## β-Ga₂O₃/β-AlGaO₃ heterojunction, pseudomorphic on β-Al₀.₇₅In₀.₂₅GaO₃(001)
an ML model of a dielectric-dependent hybrid with spin–orbit coupling results
remark: this method failed a lab check
hole barrier from the first layer into the second: 0.10 eV

## Sr₀.₅Ca₀.₅SnO₃/LaAlO₃ heterojunction, pseudomorphic on PbHfO₃(001)
an ML model of a dielectric-dependent hybrid with spin–orbit coupling results
remark: this method failed a lab check
hole barrier from the first layer into the second: -0.72 eV

## β-AlGaO₃/β-Al₀.₇₅In₀.₂₅GaO₃ heterojunction, pseudomorphic on β-Al₂O₃(001)
an ML model of a dielectric-dependent hybrid with spin–orbit coupling results
remark: this method failed a lab check
hole barrier from the first layer into the second: -0.16 eV

## β-Al₁.₂₅In₀.₅Ga₀.₂₅O₃/β-(Al₀.₇₅In₀.₂₅)₂O₃ heterojunction, pseudomorphic on β-AlIn₀.₅Ga₀.₅O₃(2̄01)
an ML model of a dielectric-dependent hybrid with spin–orbit coupling results
remark: this method failed a lab check
hole barrier from the first layer into the second: 0.16 eV

## SrHf₀.₇₅Ge₀.₂₅O₃/Sr₀.₅Pb₀.₅HfO₃ heterojunction, pseudomorphic on BaZrO₃(001)
an ML model of a dielectric-dependent hybrid with spin–orbit coupling results
remark: this method failed a lab check
hole barrier from the first layer into the second: -0.94 eV

## AgTaO₃/PbTiO₃ heterojunction, pseudomorphic on GdScO₃(001)
an ML model of a dielectric-dependent hybrid with spin–orbit coupling results
remark: this method failed a lab check
hole barrier from the first layer into the second: -0.50 eV

## β-(Al₀.₂₅Ga₀.₇₅)₂O₃/β-AlIn₀.₅Ga₀.₅O₃ heterojunction, pseudomorphic on β-Ga₂O₃(2̄01)
an ML model of a dielectric-dependent hybrid with spin–orbit coupling results
remark: this method failed a lab check
hole barrier from the first layer into the second: -0.26 eV

## NaSbO₃/SrZrO₃ heterojunction, pseudomorphic on PrScO₃(001)
an ML model of a dielectric-dependent hybrid with spin–orbit coupling results
remark: this method failed a lab check
hole barrier from the first layer into the second: -0.08 eV

## β-Ga₂O₃/β-(Al₀.₆₂₅Ga₀.₃₇₅)₂O₃ heterojunction, pseudomorphic on β-AlIn₀.₂₅Ga₀.₇₅O₃(2̄01)
an ML model of a dielectric-dependent hybrid with spin–orbit coupling results
remark: this method failed a lab check
hole barrier from the first layer into the second: 0.28 eV

## β-(Al₀.₁₂₅Ga₀.₈₇₅)₂O₃/β-Al₁.₂₅In₀.₂₅Ga₀.₅O₃ heterojunction, pseudomorphic on β-Al₀.₇₅Ga₁.₂₅O₃(001)
an ML model of a dielectric-dependent hybrid with spin–orbit coupling results
remark: this method failed a lab check
hole barrier from the first layer into the second: 0.18 eV

## β-(Al₀.₃₇₅Ga₀.₆₂₅)₂O₃/β-Al₀.₅In₀.₂₅Ga₁.₂₅O₃ heterojunction, pseudomorphic on β-Al₁.₅In₀.₂₅Ga₀.₂₅O₃(001)
an ML model of a dielectric-dependent hybrid with spin–orbit coupling results
remark: this method failed a lab check
hole barrier from the first layer into the second: -0.16 eV

## K₀.₅Ag₀.₅NbO₃/SrSn₀.₇₅Ti₀.₂₅O₃ heterojunction, pseudomorphic on BaTiO₃(001)
an ML model of a dielectric-dependent hybrid with spin–orbit coupling results
remark: this method failed a lab check
hole barrier from the first layer into the second: 0.78 eV